Rough figures, taken from calculations and perturbed at random.

Turning to W(i) diffusion in zircon-type O4SiZr (+2 charge state, unpaired electrons: 2) (remark: If the spin changes on the way, to 0 unpaired electrons, the barrier in r2SCAN could be as low as 0.99 eV; If the spin changes on the way, to 0 unpaired electrons, the barrier in HSE06 could be as low as 1.05 eV), the approximate HSE migration energy barrier along the [0 0 1] direction amounts to about 0.80 eV.
Approximate r²SCAN E_bind for C(O)^{×} + C(O)^{••} → (C(O)–C(O))^{••} (positive = bound) for C(O)-C(O) in ordered Hf0.5Zr0.5O2 (Pc, atomically ordered alloy) (remark: a level of C_O–C_O may be missing): about 5.87 eV.
With the approximate HSE functional, the 3D migration barrier for Pd migration by the interstitial mechanism in GaSb (F-43m, zinc-blende, charge 0) works out to about 0.32 eV.
For Be(Al)-Ti(Al) in AlN, the E_bind for Be(Al)′ + Ti(Al)^{•} → (Be(Al)–Ti(Al))^{×} (positive = bound) expected from approximate HSE is 1.15 eV.
Modelling the phosphorus dopant replacing silicon at film site 1, next to 1 Ti and 3 Si atoms, in sample 4 of an amorphous Ti0.50Si0.50 contact to silicon with approximate HSE06 + spin-orbit coupling, one finds that the shift in the Schottky barrier for electrons is about -0.24 eV.
For O(i) diffusion in WC-type NTa (remark: In r2SCAN a form with the displaced host atom further from the guest, or the host further rearranged, lies up to 2.0 eV below the lowest compact form), the approximate r²SCAN migration energy barrier along the [0 0 1] direction is 4.61 eV.
Note on ScAl3N4(010) [wurtzite (11-20)] on rhombohedral Ga2O3(01-12): ideal work of separation (W_sep) with approximate r2SCAN+rVV10 is about 3.62 J m⁻².
